Estimates, from a fitted model

ML-estimated average atomic volume [Å³]
H<sub>3</sub>Ca<sub>0.3</sub>Sr<sub>0.7</sub>MnN<sub>3</sub> is 10.6
ZnH4IrO2F6 is 10.4
Co<sub>3</sub>SnC<sub>12</sub>Br<sub>0.9</sub>Cl<sub>0.1</sub>O<sub>12</sub> is 18.0
YPd is 22
HfP<sub>3</sub>Ag<sub>15</sub>S<sub>14</sub> is 21
Heusler ScGaCo<sub>2</sub> is 13.3
Ge3Sb2Sc6 is 21
NaK<sub>3</sub>MnPO<sub>3</sub> is 20
HoSb<sub>4</sub>Al (Cmcm, no. 63) is 26
Ba<sub>2</sub>Sr<sub>2</sub>P<sub>2</sub>O is 28
DyOs<sub>2</sub>Si<sub>2</sub> is 16.5
C12H16Br2FeN4O2 is 11.2
BaTeF is 28
H7SbC6OCl4 is 14.9
BiP<sub>2</sub>C<sub>3</sub>SCl<sub>10</sub> is 26
Sr<sub>2</sub>NiSeO<sub>6</sub> is 12.0
Zr6AlSi2 is 19.9
VNiH7S2 is 10.5
Y<sub>2</sub>MoSe<sub>3</sub>S<sub>12</sub> is 24
Dy<sub>8</sub>Zn<sub>4</sub>Cu<sub>5</sub>O<sub>21</sub> (I4/m, no. 87) is 12.2
Pt2Mo2.1Cr0.9C (P4132) is 13.1
K<sub>2</sub>ZnGe is 33
CaKYO<sub>3</sub> is 15.5
Cd<sub>2</sub>Ge<sub>2</sub>Ni is 18.0